Surrogate-model predictions

zinc-blende GaAs in F-43m, P on As's site next to interstitial O / ML-estimated HSE / complex binding energy (positive if bound) for neutral defects 0.4 eV
baddeleyite-type hafnium oxide, Hf interstitial complexed with Hf-site Cd / ML-predicted HSE / complex binding energy (positive if bound) for EF at midgap 2.96 eV
alpha-alumina in R-3c, #167, Cu interstitial complexed with Al-site P / estimated HSE / complex binding energy (positive if bound) for P_Al⁰ + Cu_i⁺¹ → (P_Al-Cu_i)⁺¹ 1.24 eV
zinc oxide (ZnO), Fe interstitial complexed with Zn-site Sn / estimated HSE (remark: shallow levels aren't counted) / (+2/+1) level relative to the valence band maximum 2.02 eV
tetragonal strontium titanate in I4/mcm, #140, N_i migration, charge state +5 / ML-estimated r²SCAN / migration barrier 1.78 eV
2H-tungsten diselenide in P6_3/mmc, #194, Cr interstitial complexed with W-site Ta / surrogate HSE (remark: shallow levels aren't counted) / (+1/0) level relative to the valence band maximum 1.25 eV
β-silicon nitride in P6_3/m, #176, Ti_i migration, charge state 0 / estimated HSE / migration barrier 0.66 eV
alpha-beryllium oxide, Na interstitial complexed with a C interstitial / estimated HSE / complex binding energy (positive if bound) for neutral defects 4.05 eV
BN in F-43m, In on B's site next to Y on B's site / estimated HSE / complex binding energy (positive if bound) for neutral defects -0.1 eV
hexagonal lanthanum oxide in P-3m1, #164, Ta_i migration, charge state +3 / ML-predicted r²SCAN / migration barrier 1.7 eV
beta-gallium oxide, Ga-site Mo complexed with Ga-site In / ML-predicted HSE (remark: shallow levels aren't counted) / (+3/+2) level's depth below the conduction band minimum 2.87 eV
HfZrO4 in Pc, C on Zr's site next to F on O's site, an ordered alloy / ML-HSE / complex binding energy (positive if bound) for C_Zr⁻⁴ + F_O⁺¹ → (C_Zr-F_O)⁻³ 1.5 eV